Estimates from a network trained on simulations for real and hypothetical materials (not first-principles results):

When the (001) facet of AgZnBr₃ in C2/m is calculated with ML-r2SCAN+D4, the ionization potential is 6.77 eV.
When the (001) facet of Ca₄Sn₃O₁₀ in Pbca is calculated with ML-r2SCAN, the ionization potential is 4.95 eV.
We ran ML-r2SCAN+rVV10 on the (20-1) surface of BiS2 in C2/m and found that its ionization potential is 5.24 eV.
We ran ML-r2SCAN on the (202̄1) facet of Mg₂Se₂ in P6₃/mmc and found that its ionization potential is 5.52 eV.
When the (103) facet of HgZn₄BeSe₆ in P4̄2₁m is calculated with ML-r2SCAN+rVV10, the ionization potential is 5.93 eV.
We ran ML-PBEsol on the (013) facet of Rb₂WO₄ in Pnma and found that its ionization potential is 6.08 eV.
When the (103) facet of AgYS₂ in P4/mmm is calculated with ML-r2SCAN+rVV10, the ionization potential is 4.84 eV.
When the (111̄) facet of Al₆Cd₃Co₂Si₃O₂₁ in C2/c is calculated with ML-r2SCAN, the ionization potential is 6.13 eV.
We ran ML-r2SCAN on the (011) surface of Fe2GeO5 in Pnnm and found that its ionization potential is 6.71 eV.
We ran ML-r2SCAN on the (001) facet of AgGa(SeO₄)₂ in C2/m and found that its ionization potential is 6.03 eV.
When the (111) facet of InAl₃Te₆ in Pm is calculated with ML-r2SCAN, the ionization potential is 5.42 eV.
When the (101̄4) facet of Cs₂Pb(OH)₆ in R3̄ is calculated with ML-r2SCAN, the ionization potential is 5.48 eV.
We ran ML-r2SCAN+U on the (100) surface of CdCo4ReHg4F22 in Imm2 and found that its ionization potential is 6.49 eV.
When the (102) surface of LiSc2BP2S10 in I-42d is calculated with ML-r2SCAN, the ionization potential is 6.07 eV.
When the (110) facet of RbBaSnTaO₆ in F4̄3m is calculated with ML-r2SCAN, the ionization potential is 6.14 eV.
When the (001) facet of C₇H₅ClO₂Ru in P2₁/c is calculated with ML-r2SCAN+U+rVV10, the ionization potential is 6.08 eV.
We ran ML-r2SCAN on the (010) facet of Mg₂MnO₄ in Pbca and found that its ionization potential is 5.76 eV.
We ran ML-r2SCAN+rVV10 on the (101̄) facet of Tl₃IClF in P2₁/m and found that its ionization potential is 5.55 eV.
When the (100) surface of CsDyCdSe3 in Cmcm is calculated with ML-r2SCAN+rVV10 (remark: 4f levels left out), the ionization potential is 4.90 eV.
When the (100) facet of CaAgF₃ in Cmmm is calculated with ML-r2SCAN+rVV10, the ionization potential is 6.30 eV.
We ran ML-r2SCAN on the (110) facet of K₂Mg₂Mo₃Se₁₂ in P2₁3 and found that its ionization potential is 5.27 eV.
We ran ML-r2SCAN on the (032) facet of BaCaCl₄ in P1̄ and found that its ionization potential is 7.34 eV.
We ran ML-r2SCAN on the (100) facet of CsSc₃O₅ in Amm2 and found that its ionization potential is 3.33 eV.
When the (012) facet of C₈H₇KS₂ in P2₁/c is calculated with ML-r2SCAN, the ionization potential is 4.56 eV.
We ran ML-r2SCAN on the (201̄) facet of KNdPdO₃ in C2/m (remark: 4f levels left out) and found that its ionization potential is 3.15 eV.
We ran ML-r2SCAN+rVV10 on the (101) facet of Tl₄Sr₈PdNb₁₁O₃₉F in P4 and found that its ionization potential is 5.43 eV.
We ran ML-r2SCAN on the (112̄0) facet of SrInGe₄N₇ in P6₃mc and found that its ionization potential is 5.73 eV.
When the (021) facet of SrGe(SbO₄)₂ in Cmcm is calculated with ML-r2SCAN, the ionization potential is 6.93 eV.
When the (010) facet of Hg₃CoSe₄ in Pmc2₁ is calculated with ML-r2SCAN, the ionization potential is 5.42 eV.
When the (001) surface of CaMoO4 in I41/a is calculated with ML-r2SCAN, the ionization potential is 7.76 eV.
We ran ML-r2SCAN on the (001) facet of CrO₂Cl₂ in P2₁ and found that its ionization potential is 8.43 eV.
We ran ML-r2SCAN on the (0001) facet of Li₃YP₂ in P3̄m1 and found that its ionization potential is 3.10 eV.